Q: What does ML-r2SCAN meta-GGA give for the (11-20) surface of LuCuS2 (P3m1)?
A: The specific surface energy is 0.73 J m⁻².

Q: What does ML-r2SCAN meta-GGA give for the interface between crystalline NbRu and amorphous hafnium oxide, with 2 O/nm² at the interface (remark: a learned potential made the glass; this method failed a lab check)?
A: The effective work function of the metal on the dielectric is 4.21 eV.

Q: What does ML-r2SCAN+U give for ZnCr3O13As3 (P21/m)?
A: The effective mass of holes is 9.0 m0.

Q: What does ML-r2SCAN meta-GGA give for a (010) slab of PtRh2W (Amm2)?
A: The electron work function is 4.97 eV.

Task: estimate the ML-r2SCAN with HSE06 band edges result for erbium deposited on aluminum nitride (10-10) (remark: this method failed a lab check; 4f levels left out).
Answer: electron injection barrier 2.29 eV

Q: What does ML-r2SCAN+rVV10 with HSE06 band edges give for 1L zirconium trisulfide in contact with magnesium(10-10) (remark: this method failed a lab check)?
A: The electron injection barrier is 0.05 eV.

Q: What does ML-r2SCAN meta-GGA give for a-Al-Zn-O-N (cation ratio Al:Zn = 86:14, N/(N+O) = 0.5) (remark: a learned potential made the glass)?
A: The total dielectric constant (electronic + ionic) is 9.9.

Task: estimate the ML-r2SCAN meta-GGA result for a (10-1) slab of Ga2GeO5 (C2/c).
Answer: ionization energy 7.64 eV